| Compound | Space group | Case | Functional | Remark | Result |
|---|---|---|---|---|---|
| Ni2Te3 | No. 167 | - | ML-r2SCAN | - | E_form -0.16 eV atom⁻¹ |
| CuBaSi | No. 198 | (210) face | ML-r2SCAN | - | surface energy 0.76 J m-2 |
| Lu3Cd6Bi5P2O26 | P3 | - | ML-r2SCAN | - | static εr 21.6 |
| In3Ti2Ge4 | No. 164 | - | ML-PBEsol | - | modulus of rigidity 31.4 GPa |
| Al6Hg3In | P21/m | - | ML-r2SCAN | - | bulk modulus B0 67 GPa |
| VAg3Se3S | No. 160 | Zr replacing S | ML-r²SCAN+rVV10 with HSE06 band edges | further charges may be stable | (0/−1) thermodynamic transition level above the valence band edge 1.00 eV |
| V3CrF16 | Cmce | - | ML-r²SCAN+U | - | estimated band gap 0.97 eV |
| Hg2TeSe | I-42d | - | ML-HSE06+D3 | - | estimated band gap 0.00 eV |